Values estimated by a neural network for real and hypothetical materials:

When ZrMn$_{6}$Ge$_{4}$ [P$\bar{6}$m2, No. 187] is calculated with ML-r²SCAN, the ρ$_{0}$ × λ is 28.5 ×10⁻¹⁶ Ω m².